Machine-learning estimates, not calculations

Fd-3m LiZn(111) on P63/mmc Pt2Si3(0001) was studied in ML-predicted r2SCAN+rVV10, where its interface separation energy equals 2.28 J/m2.